| formula | space group | system | theory | lattice contribution to thermal conductivity in the isotopically pure limit [W/(m K)] |
|---|---|---|---|---|
| BaNb2O4 | Pbcm | at 300 K | ML-r²SCAN | 16.1 |